At the ML-r2SCAN level, the (111) facet of orthorhombic SrTlAsF6 (space group Cmmm) shows a surface formation energy of 0.19 J m⁻².